Machine-learning estimates, not calculations

Task: estimate the estimated HSE result for Ge incorporated on the Zn sublattice complexed with a vanadium interstitial defect in sphalerite ZnTe.
Answer: binding energy of the complex (> 0 is attractive) for Ge_Zn^{0} + vanadium_i^{0} → (Ge_Zn–vanadium_i)^{0} 0.48 eV

Task: estimate the surrogate HSE06 result for a Mn atom occupying a Zr site paired with a V_Hf vacancy in Hf0.5Zr0.5O2 in hafnia's polar orthorhombic form, with Hf and Zr in alternate (001) planes.
Answer: binding energy (positive if they attract) (between neutral defects) 0.7 eV